compound, method, remark, result
GaAsSb (Sb content 62.5%)/Cd₀.₆₂₅Mg₀.₃₇₅S₀.₆₈₇₅Se₀.₃₁₂₅ heterojunction on GaSb(001), ML-HSE06+SOC, this method failed a lab check, valence band offset of GaAs₀.₃₇₅Sb₀.₆₂₅ with respect to Cd₀.₆₂₅Mg₀.₃₇₅S₀.₆₈₇₅Se₀.₃₁₂₅ 1.83 eV
AlAsP (P content 12.5%)/GaAsSb (Sb content 62.5%) heterojunction on GaSb(110), ML-HSE06+SOC, this method failed a lab check, valence band offset of AlAs₀.₈₇₅P₀.₁₂₅ with respect to GaAs₀.₃₇₅Sb₀.₆₂₅ -0.79 eV
In0.5625Ga0.4375P/AlAs on GaAs(110), ML-HSE06+SOC, this method failed a lab check, valence band offset of In₀.₅₆₂₅Ga₀.₄₃₇₅P with respect to AlAs 0.12 eV
GaAsP (P content 18.75%)/InP heterojunction on GaAs(001), ML-HSE06+SOC, this method failed a lab check, valence band offset of GaAs₀.₈₁₂₅P₀.₁₈₇₅ with respect to InP 0.23 eV
In₀.₁₈₇₅Al₀.₁₈₇₅Ga₀.₆₂₅N/MgZnO (Mg content 12.5%) heterojunction on ZnO(10−10), ML-HSE06+SOC, this method failed a lab check, valence band offset of In₀.₁₈₇₅Al₀.₁₈₇₅Ga₀.₆₂₅N with respect to Mg₀.₁₂₅Zn₀.₈₇₅O 0.05 eV
InGaAs (In content 62.5%)/In₀.₁₈₇₅Al₀.₈₁₂₅As₀.₅Sb₀.₅ heterojunction on InP(110), ML-HSE06+SOC, this method failed a lab check, valence band offset of In₀.₆₂₅Ga₀.₃₇₅As with respect to In₀.₁₈₇₅Al₀.₈₁₂₅As₀.₅Sb₀.₅ -0.08 eV
In0.0625Al0.9375As0.875Sb0.125/In0.75Al0.1875Ga0.0625P on InP(001), ML-HSE06+SOC, this method failed a lab check, valence band offset of In₀.₀₆₂₅Al₀.₉₃₇₅As₀.₈₇₅Sb₀.₁₂₅ with respect to In₀.₇₅Al₀.₁₈₇₅Ga₀.₀₆₂₅P 0.25 eV
GaN/In₀.₁₂₅Al₀.₇₅Ga₀.₁₂₅N heterojunction on In₀.₁₂₅Ga₀.₈₇₅N(0001), ML-HSE06+SOC, this method failed a lab check, valence band offset of GaN with respect to In₀.₁₂₅Al₀.₇₅Ga₀.₁₂₅N 0.34 eV
InP/AlAs heterojunction on GaAs(001), ML-HSE06+SOC, this method failed a lab check, valence band offset of InP with respect to AlAs 0.25 eV
In0.0625Al0.9375As0.875Sb0.125/Zn0.25Cd0.3125Mg0.4375S0.75Se0.25 on In0.125Ga0.875As(001), ML-HSE06+SOC, this method failed a lab check, valence band offset of In₀.₀₆₂₅Al₀.₉₃₇₅As₀.₈₇₅Sb₀.₁₂₅ with respect to Zn₀.₂₅Cd₀.₃₁₂₅Mg₀.₄₃₇₅S₀.₇₅Se₀.₂₅ 1.56 eV
InAsSb (Sb content 6.25%)/In₀.₅Al₀.₁₂₅Ga₀.₃₇₅As₀.₁₂₅Sb₀.₈₇₅ heterojunction on GaSb(001), ML-HSE06+SOC, this method failed a lab check, valence band offset of InAs₀.₉₃₇₅Sb₀.₀₆₂₅ with respect to In₀.₅Al₀.₁₂₅Ga₀.₃₇₅As₀.₁₂₅Sb₀.₈₇₅ -0.54 eV
InGaP (In content 31.25%)/GaAsP (P content 12.5%) heterojunction on GaP₀.₈₁₂₅Sb₀.₁₈₇₅(110), ML-HSE06+SOC, this method failed a lab check, valence band offset of In₀.₃₁₂₅Ga₀.₆₈₇₅P with respect to GaAs₀.₈₇₅P₀.₁₂₅ -0.47 eV
AlGaN (Al content 18.75%)/In₀.₂₅Al₀.₆₂₅Ga₀.₁₂₅N heterojunction on Al₀.₅₆₂₅Ga₀.₄₃₇₅N(0001), ML-HSE06+SOC, this method failed a lab check, valence band offset of Al₀.₁₈₇₅Ga₀.₈₁₂₅N with respect to In₀.₂₅Al₀.₆₂₅Ga₀.₁₂₅N -0.04 eV
InGaAs (In content 87.5%)/Al₀.₁₂₅Ga₀.₈₇₅As₀.₂₅Sb₀.₇₅ heterojunction on GaSb(001), ML-HSE06+SOC, this method failed a lab check, valence band offset of In₀.₈₇₅Ga₀.₁₂₅As with respect to Al₀.₁₂₅Ga₀.₈₇₅As₀.₂₅Sb₀.₇₅ -0.42 eV
GaAs/In₀.₁₈₇₅Ga₀.₈₁₂₅As₀.₅₆₂₅Sb₀.₄₃₇₅ heterojunction on GaAs(001), ML-HSE06+SOC, this method failed a lab check, valence band offset of GaAs with respect to In₀.₁₈₇₅Ga₀.₈₁₂₅As₀.₅₆₂₅Sb₀.₄₃₇₅ -0.68 eV
InAlAs (In content 50%)/In₀.₆₈₇₅Al₀.₀₆₂₅Ga₀.₂₅As heterojunction on InAs(001), ML-HSE06+SOC, this method failed a lab check, valence band offset of In₀.₅Al₀.₅As with respect to In₀.₆₈₇₅Al₀.₀₆₂₅Ga₀.₂₅As -0.17 eV
GaAsP (P content 18.75%)/InGaAs (In content 25%) heterojunction on GaAs(001), ML-HSE06+SOC, this method failed a lab check, valence band offset of GaAs₀.₈₁₂₅P₀.₁₈₇₅ with respect to In₀.₂₅Ga₀.₇₅As -0.16 eV
Hg₀.₅₆₂₅Cd₀.₀₆₂₅Mg₀.₃₇₅Te/CdTe heterojunction on Zn₀.₁₂₅Cd₀.₈₇₅Te(001), ML-HSE06+SOC, this method failed a lab check, valence band offset of Hg₀.₅₆₂₅Cd₀.₀₆₂₅Mg₀.₃₇₅Te with respect to CdTe 0.05 eV
In₀.₇₅Al₀.₁₂₅Ga₀.₁₂₅P/In₀.₇₅Al₀.₁₂₅Ga₀.₁₂₅As₀.₀₆₂₅P₀.₉₃₇₅ heterojunction on GaAs(001), ML-HSE06+SOC, this method failed a lab check, valence band offset of In₀.₇₅Al₀.₁₂₅Ga₀.₁₂₅P with respect to In₀.₇₅Al₀.₁₂₅Ga₀.₁₂₅As₀.₀₆₂₅P₀.₉₃₇₅ -0.05 eV
AlAsP (P content 81.25%)/In₀.₁₈₇₅Al₀.₃₁₂₅Ga₀.₅P heterojunction on Ge(110), ML-HSE06+SOC, this method failed a lab check, valence band offset of AlAs₀.₁₈₇₅P₀.₈₁₂₅ with respect to In₀.₁₈₇₅Al₀.₃₁₂₅Ga₀.₅P -0.27 eV
Zn0.4375Cd0.125Mg0.4375S0.125Se0.8125Te0.0625/Zn0.625Cd0.375Se0.375Te0.625 on In0.3125Ga0.6875As(110), ML-HSE06+SOC, this method failed a lab check, valence band offset of Zn₀.₄₃₇₅Cd₀.₁₂₅Mg₀.₄₃₇₅S₀.₁₂₅Se₀.₈₁₂₅Te₀.₀₆₂₅ with respect to Zn₀.₆₂₅Cd₀.₃₇₅Se₀.₃₇₅Te₀.₆₂₅ -1.12 eV
Al0.75Ga0.25Sb/Hg0.4375Cd0.5625Se0.75Te0.25 on MgS0.3125Te0.6875(001), ML-HSE06+SOC, this method failed a lab check, valence band offset of Al₀.₇₅Ga₀.₂₅Sb with respect to Hg₀.₄₃₇₅Cd₀.₅₆₂₅Se₀.₇₅Te₀.₂₅ 0.55 eV
InGaAs (In content 50%)/Al₀.₃₁₂₅Ga₀.₆₈₇₅As₀.₆₂₅Sb₀.₃₇₅ heterojunction on InP(001), ML-HSE06+SOC, this method failed a lab check, valence band offset of In₀.₅Ga₀.₅As with respect to Al₀.₃₁₂₅Ga₀.₆₈₇₅As₀.₆₂₅Sb₀.₃₇₅ -0.20 eV
GaAsSb (Sb content 6.25%)/Zn₀.₈₁₂₅Cd₀.₁₈₇₅S₀.₂₅Se₀.₇₅ heterojunction on Zn₀.₆₂₅Cd₀.₃₇₅Se(001), ML-HSE06+SOC, this method failed a lab check, valence band offset of GaAs₀.₉₃₇₅Sb₀.₀₆₂₅ with respect to Zn₀.₈₁₂₅Cd₀.₁₈₇₅S₀.₂₅Se₀.₇₅ 1.04 eV
AlAs/AlAsP (P content 6.25%) heterojunction on GaAs(110), ML-HSE06+SOC, this method failed a lab check, valence band offset of AlAs with respect to AlAs₀.₉₃₇₅P₀.₀₆₂₅ 0.03 eV
In₀.₈₇₅Al₀.₁₂₅P₀.₉₃₇₅Sb₀.₀₆₂₅/InGaAs (In content 37.5%) heterojunction on InP(001), ML-HSE06+SOC, this method failed a lab check, valence band offset of In₀.₈₇₅Al₀.₁₂₅P₀.₉₃₇₅Sb₀.₀₆₂₅ with respect to In₀.₃₇₅Ga₀.₆₂₅As -0.37 eV
HgMgS (Hg content 18.75%)/AlP heterojunction on Ge(110), ML-HSE06+SOC, this method failed a lab check, valence band offset of Hg₀.₁₈₇₅Mg₀.₈₁₂₅S with respect to AlP -1.24 eV
In₀.₅₆₂₅Ga₀.₄₃₇₅Sb₀.₆₂₅P₀.₃₇₅/In₀.₂₅Ga₀.₇₅As₀.₇₅P₀.₂₅ heterojunction on GaAs(001), ML-HSE06+SOC, this method failed a lab check, valence band offset of In₀.₅₆₂₅Ga₀.₄₃₇₅Sb₀.₆₂₅P₀.₃₇₅ with respect to In₀.₂₅Ga₀.₇₅As₀.₇₅P₀.₂₅ 0.84 eV
InSb/InAlAs (In content 6.25%) heterojunction on ZnTe(001), ML-HSE06+SOC, this method failed a lab check, valence band offset of InSb with respect to In₀.₀₆₂₅Al₀.₉₃₇₅As 1.20 eV
In₀.₁₂₅Ga₀.₈₇₅As₀.₂₅Sb₀.₇₅/Al₀.₃₇₅Ga₀.₆₂₅As₀.₅Sb₀.₅ heterojunction on InAs₀.₇₅Sb₀.₂₅(001), ML-HSE06+SOC, this method failed a lab check, valence band offset of In₀.₁₂₅Ga₀.₈₇₅As₀.₂₅Sb₀.₇₅ with respect to Al₀.₃₇₅Ga₀.₆₂₅As₀.₅Sb₀.₅ 0.20 eV
GaAs0.4375Sb0.5625/In0.5625Al0.4375P on Al0.75Ga0.25As(001), ML-HSE06+SOC, this method failed a lab check, valence band offset of GaAs₀.₄₃₇₅Sb₀.₅₆₂₅ with respect to In₀.₅₆₂₅Al₀.₄₃₇₅P 1.41 eV
AlSb/InGaAs (In content 50%) heterojunction on GaP₀.₈₁₂₅Sb₀.₁₈₇₅(110), ML-HSE06+SOC, this method failed a lab check, valence band offset of AlSb with respect to In₀.₅Ga₀.₅As 0.53 eV